crystal; space group; theory; result
Ta11W5Bi; P4/nmm; ML-r2SCAN+rVV10; Drude plasma frequency 3.85 eV
HfCu2Zn; P6_3/mmc; ML-r2SCAN; Drude plasma frequency 4.26 eV
Ce2AuAs3; Pnma; ML-r2SCAN; Drude plasma frequency 0.84 eV
ZnIn4; R-3m; ML-r2SCAN; r2SCAN plasma frequency 9.49 eV
K2Pu2F7; R32; ML-r2SCAN; Drude plasma frequency 0.31 eV
Hf3Zr3In2; Pmmm; ML-r2SCAN; Drude plasma frequency 3.18 eV
Ir3Bi2SeS; R3m; ML-r2SCAN; Drude plasma frequency 2.99 eV
CaPt4Si2; F222; ML-r2SCAN; Drude plasma frequency 3.12 eV
Hf2CO2; Pmn2_1; ML-r2SCAN+rVV10, from the Fermi surface; average plasma frequency ω_p 1.86 eV
hafnium carbide (HfC); Fm-3m; ML-r2SCAN; Drude plasma frequency 3.65 eV
MnCo2BiAs2Pt10; Pm; ML-r2SCAN; Drude plasma frequency 2.96 eV
BaHfPt; P4/nmm; ML-r2SCAN; Drude plasma frequency 3.49 eV
Ag2ScAsSe4; Imma; ML-r2SCAN; Drude plasma frequency 0.55 eV
Al13Zn6Ag13; P21/m; ML-r2SCAN; Drude plasma frequency 4.93 eV
GeRu2O5; Cmc2_1; ML-r2SCAN; Drude plasma frequency 1.30 eV
Y4SeS3; P63/mmc; ML-r2SCAN; Drude plasma frequency 3.14 eV